{"compound": "SnZnO3", "space_group": "#148", "method": "ML-r2SCAN+rVV10", "κL (avg., isotopically pure, 300 K, r2SCAN-BTE) [W/(m K)]": 7.5}